Estimated by a model fitted to DFT

Compound & Functional & Remark & Work of separation [J/m²] \\
\hline
NdSe(100) [Fm$\bar{3}$m] grown on Sr$_{2}$Ge(001) [Pnma] & ML-r2SCAN+rVV10 & this method failed a lab check: work of separation & 0.76 \\
I41/amd Sn(110) on P4/mbm Hf3Si2(110) & ML-r2SCAN+rVV10 & - & 3.07 \\
BaNb$_{7}$O$_{9}$(001) [P4/mmm] grown on Ba$_{5}$Ta$_{4}$O$_{15}$(0001) [P$\bar{3}$m1] & ML-r2SCAN+rVV10 & this method failed a lab check: work of separation & 0.86 \\
Hf$_{3}$Te$_{2}$(001) [I4/mmm] grown on As$_{2}$Te$_{3}$(001) [C2/m] & ML-r2SCAN+rVV10 & this method failed a lab check: work of separation & 0.28 \\
TaSi$_{2}$(10$\bar{1}$0) [P6$_{4}$22] grown on TiSe(10$\bar{1}$0) [P6$_{3}$/mmc] & ML-r2SCAN+rVV10 & - & 1.77 \\
P63/mcm Ta5N6(0001) on R-3c Ga2O3(10-11) & ML-r2SCAN+rVV10 & this method failed a lab check: work of separation & 3.41 \\
CuSe$_{2}$(010) [Pnnm] grown on Sr$_{3}$GeO(010) [Pnma] & ML-r2SCAN+rVV10 & this method failed a lab check: work of separation & 1.67 \\
PtTe(0001) [R$\bar{3}$m] grown on AuSn(0001) [P6$_{3}$/mmc] & ML-r2SCAN+rVV10 & - & 1.06 \\